Output of a DFT surrogate for possibly hypothetical materials.

[ML-r2SCAN+U] BaBiMnSbO6 (Pc): largest spin moment within a sphere = 4.17 μB